Predictions of a model fitted to DFT for real and hypothetical materials.

We ran ML-DFT (r2SCAN) on RaZr$_{3}$C$_{4}$ in No. 166 and found that its Debye temperature is 468 K.
When Hg$_{3}$Al$_{2}$Se$_{6}$ in No. 5 is calculated with ML-r²SCAN+rVV10 and r²SCAN, the largest thickness coupling k2 is 1.69 %.
We ran ML-DFT (r2SCAN) on Sc2IrRh in P4/mmm and found that its least unscreened plasma energy over polarisations is 3.62 eV.
We ran ML-DFT (r2SCAN) on the (110) surface of SrTiO3 in P4mm and found that its predicted gap at face is 2.27 eV.
When NaLaYCr$_{3}$Sn$_{4}$ in No. 139 is calculated with ML-DFT (r2SCAN), the wavelength (dip in reflectance) is 482 nm.
When Li$_{4}$HfTe$_{4}$ in No. 121 is calculated with ML-r²SCAN+rVV10 and r²SCAN, the largest clamped film e31f is 0.107 C/m².
When LaAgSeTe in No. 166 is calculated with ML-r²SCAN+rVV10 shifted to the HSE06 gap, the refractive index at 589 nm (across c) is 3.22.
We ran ML-DFT (r2SCAN) on Mn2ZnNi9Sn8As2 in Immm and found that its width of hyperbolic range is 0.000 eV.
We ran ML-r²SCAN shifted to the HSE06 gap on MgBiAs$_{2}$ in No. 122 and found that its efficiency of an ideal solar cell 0.5 μm thick by direct absorption is 8.7 %.
We ran ML-DFT (r2SCAN) on MgZrInGaPd4Pt8 in Amm2 and found that its elastic constant (C13) is 163 GPa.
When Ba$_{9}$Hf$_{12}$Sn$_{8}$Ge$_{15}$Rh$_{8}$ in No. 123 is calculated with ML-DFT (r2SCAN), the longitudinal sound speed is 3.84 km/s.
When Sr$_{2}$CoNbO$_{6}$ in No. 139 is calculated with ML-r²SCAN+U, the elastic constant (C11) is 340 GPa.
When YbSiSe2N in C2/c is calculated with ML-DFT (r2SCAN), the mean sound speed is 2.32 km/s.
We ran ML-DFT (r2SCAN) on Y$_{7}$Co$_{6}$Sn$_{23}$ in No. 164 and found that its elastic constant (C13) is 47 GPa.
When Sc$_{9}$Co$_{2}$Si$_{4}$B$_{2}$ in No. 65 is calculated with ML-DFT (r2SCAN), the magnon bandwidth is 207 meV.
We ran ML-r²SCAN+rVV10 on Ge$_{10}$H$_{5}$Na$_{2}$N$_{3}$O$_{4}$ in No. 9 and found that its Debye temperature is 282 K.